formula	symmetry	system	method	remark	result
AgGeIrO<sub>6</sub>	C2/c, #15	-	ML-DFT (r2SCAN)	-	predicted E<sub>gap</sub> 0.07 eV
TiAl(101)/BeAl<sub>2</sub>O<sub>4</sub>(100) (olivine type)	-	-	ML-r²SCAN+rVV10 with HSE06 band edges	-	electron Schottky barrier 4.45 eV
Li<sub>2</sub>S(110) with a cubic GeTe(110) overlayer	-	-	ML-r²SCAN+rVV10 with HSE06 band edges	-	valence band offset (GeTe relative to Li<sub>2</sub>S) 2.36 eV
junction between Cd<sub>0.4375</sub>Zn<sub>0.5625</sub>Se and MgTe<sub>0.4375</sub>S<sub>0.5625</sub>, (110) orientation, at the in-plane lattice constant of InP	-	-	ML-HSE06 + SOC	this method failed a lab check	conduction band offset (MgS<sub>0.5625</sub>Te<sub>0.4375</sub> relative to Zn<sub>0.5625</sub>Cd<sub>0.4375</sub>Se) 1.13 eV
VP4 on BP(001)	-	-	ML-r²SCAN with HSE06 band edges	this method failed a lab check	electron Schottky barrier 0.96 eV
intermetallic Sc<sub>2</sub>Cu	I4/mcm, #140	-	ML-DFT (r2SCAN)	-	shear modulus 17.6 GPa
Cs<sub>2</sub>Si(IO<sub>3</sub>)<sub>6</sub>	R-3, #148	-	ML-DFT (r2SCAN)	without LO-TO splitting	highest-frequency Γ mode without LO–TO splitting 858 1/cm
Ag<sub>2</sub>ZrCr<sub>2</sub>Se<sub>6</sub> (silver zirconium chromium selenide)	C2/m, #12	(13-1) face, from the bulk band edges	ML-DFT (r2SCAN)	-	ionization energy 5.41 eV
NaHf<sub>2</sub>N<sub>3</sub> (sodium hafnium nitride)	P6<sub>3</sub>/mmc, #194	neutral N vacancy (V<sub>N</sub>), nitrogen chemical potential at its upper limit	ML-DFT (r2SCAN)	-	E<sub>form</sub> 4.27 eV
LaMgAuZn	F-43m	-	ML-DFT (r2SCAN)	-	predicted E<sub>gap</sub> 0.00 eV
Ga–Ge–Te–S glass (12 at.% Ga, 9 at.% Ge, 42 at.% Te and 37 at.% S)	-	-	ML-r²SCAN+rVV10	a learned potential made the glass	elastic modulus 22.8 GPa
monoclinic ErBa4TlK2O8	C2, #5	-	ML-hybrid DFT (HSE06)	4f levels left out	predicted E<sub>gap</sub> 2.87 eV